Crystal & Symmetry & Method & Formation energy [eV per atom] \\
\hline
triclinic Ti5ReWO7 & P1, #1 & ML-DFT-r2SCAN & -2.51 \\